{"compound": "monoclinic BaBe2O5Pt", "space_group": "No. 12", "method": "ML-r2SCAN", "shear modulus of elasticity [GPa]": 62}
{"compound": "monoclinic O3SeSn2", "space_group": "No. 8", "method": "ML-r²SCAN and r²SCAN+rVV10", "high-frequency dielectric constant ε∞": 5.1}
{"compound": "Li3PbNb4O12", "space_group": "Im-3", "method": "ML-r2SCAN", "estimated energy gap [eV]": 0.0}
{"compound": "non-crystalline SiBGeOx (Si:B:Ge = 61:29:10)", "method": "ML-r²SCAN+rVV10", "remark": "a learned potential made the glass", "formation energy [eV atom⁻¹]": -2.7}
{"compound": "interface of AlxGa1−xAs (x = 0.5) with InxAl1−xP (x = 0.3125) (substrate: GaP(110))", "method": "ML-HSE06 + spin-orbit coupling", "remark": "this method failed a lab check", "electron barrier from Al0.5Ga0.5As into In0.3125Al0.6875P [eV]": -0.2}
{"compound": "(211) orthorhombic titanium monosilicide surface", "space_group": "No. 62", "method": "ML-r2SCAN", "work function [eV]": 4.1}
{"compound": "Lu3Ir3S11", "space_group": "P6/mmm", "method": "ML-r2SCAN", "direction-averaged coefficient of linear thermal expansion (CLTE) at room temperature [ppm/K]": 7}
{"compound": "non-crystalline B-Zr-Al-Si-O-N (cation ratio B:Zr:Al:Si = 65:20:9:6, N/(N+O) = 0.38)", "method": "ML-r²SCAN+rVV10", "remark": "a learned potential made the glass", "Young modulus [GPa]": 93}
{"compound": "amorphous Ba0.8Sn0.2O1 on InP", "method": "ML-r²SCAN with hybrid band edges", "remark": "a learned potential made the glass; this method failed a lab check", "electron barrier from InP into Ba0.8Sn0.2O1 [eV]": 1.4}
{"compound": "rhombohedral Fe2O6Sr3", "space_group": "No. 167", "method": "ML-r²SCAN+U and HSE06", "static εr": 17}
{"compound": "Ti3AlC2 (0001) on top of rhombohedral CuAlO2 (01-12)", "method": "ML-r²SCAN+rVV10", "remark": "this method failed a lab check", "work of separation (WoS) [J m⁻²]": 2.8}
{"compound": "(110) tetragonal B2CCa surface", "space_group": "No. 135", "method": "ML-PBEsol", "surface energy γ [J m⁻²]": 1.4}